According to ML-DFT-r2SCAN, crystalline TaV on amorphous SiO2 (remark: a learned potential made the glass; this method failed a lab check) has an effective work function of 3.99 eV.
According to ML-DFT-r2SCAN, the a-HfO2–Ta3Bi interface, interfacial oxygen 2 nm⁻² (remark: a learned potential made the glass; this method failed a lab check) has an effective work function of 4.01 eV.
At the ML-DFT-r2SCAN level, the a-HfO2–IrRu interface (remark: a learned potential made the glass; this method failed a lab check) shows an effective work function of 4.52 eV.
At the ML-DFT-r2SCAN level, the a-HfSiO4–crystalline NbN interface (remark: a learned potential made the glass; this method failed a lab check) shows an effective work function of 3.91 eV.
According to ML-DFT-r2SCAN, the a-ZrO2–Zn3Ni interface (remark: a learned potential made the glass; this method failed a lab check) has an effective work function of 3.86 eV.
According to ML-DFT-r2SCAN, the a-HfO2–largely disordered Be3Ni interface, interfacial oxygen 2 nm⁻² (remark: a learned potential made the glass; this method failed a lab check) has an effective work function of 3.71 eV.
According to ML-DFT-r2SCAN, the a-ZrO2–crystalline OsC interface, interfacial oxygen 7 nm⁻² (remark: a learned potential made the glass; this method failed a lab check) has an effective work function of 4.66 eV.
At the ML-DFT-r2SCAN level, CaHf on amorphous SiO2 (remark: a learned potential made the glass; this method failed a lab check) shows an effective work function of 2.98 eV.
At the ML-DFT-r2SCAN level, the a-HfO2–Au3Zr interface (remark: a learned potential made the glass; this method failed a lab check) shows an effective work function of 3.95 eV.
At the ML-DFT-r2SCAN level, Nb3Cu on amorphous HfO2 with 7 O/nm² between them (remark: a learned potential made the glass; this method failed a lab check) shows an effective work function of 4.25 eV.
According to ML-DFT-r2SCAN, the a-SiO2–Zr3Ru interface (remark: a learned potential made the glass; this method failed a lab check) has an effective work function of 3.60 eV.
According to ML-DFT-r2SCAN, the a-ZrO2–NiPt interface (remark: a learned potential made the glass; this method failed a lab check) has an effective work function of 4.83 eV.
According to ML-DFT-r2SCAN, the a-ZrO2–crystalline MoAlN2 interface (remark: a learned potential made the glass; this method failed a lab check) has an effective work function of 3.65 eV.
According to ML-DFT-r2SCAN, crystalline Os3Ru on amorphous Al2O3 (remark: a learned potential made the glass; this method failed a lab check) has an effective work function of 4.93 eV.
According to ML-DFT-r2SCAN, the a-HfO2–largely disordered CuHf interface (remark: a learned potential made the glass; this method failed a lab check) has an effective work function of 3.59 eV.
At the ML-DFT-r2SCAN level, the a-HfO2–largely disordered MoTl interface, interfacial oxygen 4.5 nm⁻² (remark: a learned potential made the glass; this method failed a lab check) shows an effective work function of 4.60 eV.
At the ML-DFT-r2SCAN level, NbW on amorphous ZrO2 with 4.5 O/nm² between them (remark: a learned potential made the glass; this method failed a lab check) shows an effective work function of 4.04 eV.
According to ML-DFT-r2SCAN, SrNb on amorphous SiO2 (remark: a learned potential made the glass; this method failed a lab check) has an effective work function of 2.88 eV.
According to ML-DFT-r2SCAN, the a-Al2O3–crystalline Zr3AlN4 interface, interfacial oxygen 7 nm⁻² (remark: a learned potential made the glass; this method failed a lab check) has an effective work function of 4.73 eV.
At the ML-DFT-r2SCAN level, the a-HfO2–Fe3Si interface (remark: a learned potential made the glass; this method failed a lab check) shows an effective work function of 4.17 eV.
According to ML-DFT-r2SCAN, the a-HfO2–crystalline AgTi interface, interfacial oxygen 2 nm⁻² (remark: a learned potential made the glass; this method failed a lab check) has an effective work function of 3.75 eV.
At the ML-DFT-r2SCAN level, the a-Al2O3–crystalline ZrC interface, interfacial oxygen 2 nm⁻² (remark: a learned potential made the glass; this method failed a lab check) shows an effective work function of 3.54 eV.
According to ML-DFT-r2SCAN, the a-ZrO2–Sb3Ir interface (remark: a learned potential made the glass; this method failed a lab check) has an effective work function of 4.69 eV.
According to ML-DFT-r2SCAN, the a-SiO2–largely disordered Sc3Ru interface (remark: a learned potential made the glass; this method failed a lab check) has an effective work function of 3.25 eV.
According to ML-DFT-r2SCAN, Ag3W on amorphous HfSiO4 (remark: a learned potential made the glass; this method failed a lab check) has an effective work function of 4.15 eV.
At the ML-DFT-r2SCAN level, V3Sb on amorphous Al2O3 (remark: a learned potential made the glass; this method failed a lab check) shows an effective work function of 4.15 eV.
According to ML-DFT-r2SCAN, the a-Al2O3–BaLa interface (remark: a learned potential made the glass; this method failed a lab check) has an effective work function of 3.28 eV.
According to ML-DFT-r2SCAN, the a-ZrO2–Ta3V interface (remark: a learned potential made the glass; this method failed a lab check) has an effective work function of 3.92 eV.
At the ML-DFT-r2SCAN level, the a-ZrO2–CoMo interface, interfacial oxygen 4.5 nm⁻² (remark: a learned potential made the glass; this method failed a lab check) shows an effective work function of 4.48 eV.
At the ML-DFT-r2SCAN level, largely disordered IrW on amorphous HfO2 with 4.5 O/nm² between them (remark: a learned potential made the glass; this method failed a lab check) shows an effective work function of 4.80 eV.
According to ML-DFT-r2SCAN, the a-HfO2–W3Tl interface (remark: a learned potential made the glass; this method failed a lab check) has an effective work function of 4.05 eV.
According to ML-DFT-r2SCAN, the a-SiO2–Sr3Au interface (remark: a learned potential made the glass; this method failed a lab check) has an effective work function of 2.89 eV.